ML-r2SCAN+rVV10 gives non-crystalline Si78C22 (at.%, density 1.964 g/cm³) (remark: a learned potential made the glass) an energy of formation from the elements of 0.41 eV per atom.

ML-r2SCAN+rVV10 gives Zr2RuO6 (P2_1/c) a bulk modulus of 183 GPa.

ML-r2SCANh predicts that AuPO3 (Pmma) has an optical permittivity ε_opt of 3.19.

ML-HSE06 with spin–orbit coupling gives In0.625Al0.375As/GaP0.375Sb0.625 on InP(001) (remark: this method failed a lab check) an E_v(first layer) - E_v(second layer) of -0.57 eV.